Estimated by a model fitted to DFT

crystal & functional & remark & W$_{sep}$ [J/m²] \\
\hline
Im-3m W(110) on Fd-3m ZrMo2(110) & ML-predicted r2SCAN+rVV10 & - & 5.21 \\
Cmcm Pd3Te2(021) on Fd-3m Ge(111) & ML-predicted r2SCAN+rVV10 & this method failed a lab check: work of separation & 1.94 \\
TaO$_2$ (100) with a Nb$_5$Ge$_3$ (110) overlayer & ML-predicted r2SCAN+rVV10 & - & 2.2 \\
MgBr$_2$ (0001) with a Ba$_2$MgWO$_6$ (111) overlayer & ML-predicted r2SCAN+rVV10 & - & 0.35 \\
TeO$_3$ (0001) with a tetragonal MoO$_2$ (101) overlayer & ML-predicted r2SCAN+rVV10 & this method failed a lab check: work of separation & 3.71 \\
NaTmS$_2$ (10-14) with a TiGe$_2$ (111) overlayer & ML-predicted r2SCAN+rVV10 & this method failed a lab check: work of separation & 0.58 \\
Fm-3m Rh2P(110) on Fm-3m Pt(111) & ML-predicted r2SCAN+rVV10 & - & 3.4 \\
K$_2$SO$_4$ (001) with a CaI$_2$ (0001) overlayer & ML-predicted r2SCAN+rVV10 & - & 0.15 \\
TiAlN$_2$ (001) [rock salt (100)] with a LaS (100) overlayer & ML-predicted r2SCAN+rVV10 & - & 1.03 \\
MnAl (001) with an YH$_2$ (110) overlayer & ML-predicted r2SCAN+rVV10 & - & 2.18 \\
Fm-3m TaC(100) on Fm-3m NaF(100) & ML-predicted r2SCAN+rVV10 & this method failed a lab check: work of separation & 1.12 \\
P63/mmc Mg(0001) on Pm-3m TiIr3(111) & ML-predicted r2SCAN+rVV10 & - & 3.15 \\